Estimates, from a fitted model

# ML-estimated fundamental gap [eV]
rubidium yttrium cadmium selenide (RbYCdSe$_{3}$) = 2.53
nickel manganese oxide (Ni$_{0.97}$Mn$_{0.03}$O) = 3.70
C0.95Ge0.05 = 4.34
Ga$_{4}$HgTeAs$_{3.2}$N$_{0.8}$ = 0.68
SrMgGeO$_{4}$ = 5.40
Ga4Te3 [Pnnm] = 1.03
IrXe$_{2}$ = 3.66
manganese tin sulfide (MnSnS$_{2}$) = 1.37